Estimates for ideal, clean interfaces

Fd-3m CoCr2O4(100) on Fd-3m Co3O4(100)
functional: estimated r²SCAN+rVV10
work of separation: 3.9 J/m²

β-ZrMo2O8(20-1) with an α-Mg3Sb2(0001) overlayer
functional: estimated r²SCAN+rVV10
work of separation: 1.2 J/m²